Estimates, from a fitted model

Quick answer: ThLu2 (space group No. 191) has a room-temperature ML-estimated energy of formation of -0.14 eV atom⁻¹.